Source of all values: a machine-learned model estimating the named method's output, not calculations or measurements. Some random noise has been added.

Surrogate r²SCAN predicts the segregation energy (dopant energy at the best interface site minus that inside the semiconductor) for Fe at an interstitial site where YZn meets Si(100) (remark: an idealized interface) to be -2.70 eV.
Going by surrogate r²SCAN, the segregation energy (dopant energy at the best interface site minus that inside the semiconductor) for an interface between NbGe₂ and Si(111) containing an extra Na atom between lattice sites (remark: an idealized interface) should be about -1.5 eV.
Within the surrogate r²SCAN approximation, the dopant segregation energy (best interface site relative to the semiconductor interior, negative if the interface is preferred) for the O interstitial at the Ge(100) face beneath a layer of ScCu₂Ga (relaxed from COD 1524876) (remark: an idealized interface) takes the value -2.98 eV.
Modelling one B atom in place of a host Si atom at an interface site in the Pb/Si(110) stack (remark: an idealized interface) with surrogate r²SCAN, one finds that the segregation energy (minimum dopant energy over interface sites minus its energy within the semiconductor) is about -0.2 eV.
With the surrogate r²SCAN functional, the solute segregation energy (energy with the dopant at its preferred interface site less that with it in the semiconductor) for the Zn-on-Ge substitution at the NiGe (MnP type)/Ge(100) interface (remark: an idealized interface) works out to -1.0 eV.
Surrogate r²SCAN puts the best-site segregation energy for interstitial Sc at the boundary between SiGe(110) and a film of NiSi₂ (remark: an idealized interface) at -1.95 eV.
For interstitial W at the interface that Ge(100) forms with NiSb (remark: an idealized interface), the surrogate r²SCAN interface segregation energy (lowest-energy interface site minus semiconductor bulk site) is -3.2 eV.
Within surrogate r²SCAN, the segregation energy (dopant energy at the best interface site minus that inside the semiconductor) for the Zn-on-Ge substitution at the interface of Au (fcc) on Ge(100) (remark: an idealized interface) comes to -0.06 eV.
The short answer is that the surrogate r²SCAN dopant segregation energy (positive if the dopant prefers the semiconductor interior to every interface site) for the Zn_i defect where NiP (relaxed from COD 1537574) meets Si(110) (remark: an idealized interface) is about -2.2 eV.
As for the Yb/Si(111) heterointerface hosting the Sc_i defect (remark: an idealized interface), the solute segregation energy (energy with the dopant at its preferred interface site less that with it in the semiconductor) with surrogate r²SCAN comes out at about -1.9 eV.
